## rhombohedral thallium dysprosium indium selenide (TlDy4In3Se8) (No. 166)
ML-r²SCAN+rVV10 results
remark: without LO-TO splitting
maximum zone-center phonon frequency (no LO-TO splitting): 178 cm⁻¹

## AgVOF4 (P21/c)
ML-r²SCAN results
remark: without LO-TO splitting
maximum zone-center phonon frequency (no LO-TO splitting): 983 cm⁻¹

## hexagonal rubidium copper oxide (Rb4Cu6O5) (No. 176)
ML-r²SCAN+U results
remark: without LO-TO splitting
maximum zone-center phonon frequency (no LO-TO splitting): 693 cm⁻¹

## tetragonal CoSnSbO6 (No. 102)
ML-PBEsol+U results
remark: without LO-TO splitting
maximum zone-center phonon frequency (no LO-TO splitting): 768 cm⁻¹

## rhombohedral ordered CdTe0.25Se0.75 (No. 160)
ML-r²SCAN+rVV10 results
remark: without LO-TO splitting
maximum zone-center phonon frequency (no LO-TO splitting): 192 cm⁻¹

## β-nickel(II) niobate
ML-r²SCAN+U results
remark: without LO-TO splitting
maximum zone-center phonon frequency (no LO-TO splitting): 874 cm⁻¹

## rhombohedral cesium erbium sulfide (CsErS2) (No. 166)
ML-r²SCAN+rVV10 results
remark: without LO-TO splitting
maximum zone-center phonon frequency (no LO-TO splitting): 282 cm⁻¹

## trigonal BiB2O4F (No. 145)
ML-r²SCAN results
remark: without LO-TO splitting
maximum zone-center phonon frequency (no LO-TO splitting): 1159 cm⁻¹

## trigonal barium strontium tantalum oxide (Ba3SrTa2O9) (No. 164)
ML-r²SCAN results
remark: without LO-TO splitting
maximum zone-center phonon frequency (no LO-TO splitting): 839 cm⁻¹

## orthorhombic Sc-Mg-Pd compound ScMgPd (No. 63)
ML-r²SCAN results
remark: without LO-TO splitting
maximum zone-center phonon frequency (no LO-TO splitting): 274 cm⁻¹

## orthorhombic cesium rubidium potassium phosphide (Cs2RbK6P3) (No. 59)
ML-r²SCAN+rVV10 results
remark: without LO-TO splitting
maximum zone-center phonon frequency (no LO-TO splitting): 205 cm⁻¹

## hexagonal Mg-Ga-Zn compound MgGaZn (No. 194)
ML-r²SCAN results
remark: without LO-TO splitting
maximum zone-center phonon frequency (no LO-TO splitting): 256 cm⁻¹

## monoclinic Mg3Be2N3H (No. 11)
ML-HSE06 results
remark: without LO-TO splitting
maximum zone-center phonon frequency (no LO-TO splitting): 1437 cm⁻¹

## orthorhombic CaLaAgSeS2 (No. 62)
ML-r²SCAN+rVV10 results
remark: without LO-TO splitting
maximum zone-center phonon frequency (no LO-TO splitting): 274 cm⁻¹

## trigonal Hf2Se3O (No. 156)
ML-r²SCAN+rVV10 results
remark: without LO-TO splitting
maximum zone-center phonon frequency (no LO-TO splitting): 488 cm⁻¹

## monoclinic iron manganese oxide (Fe2MnO3) (No. 9)
ML-r²SCAN+U results
remark: without LO-TO splitting
maximum zone-center phonon frequency (no LO-TO splitting): 562 cm⁻¹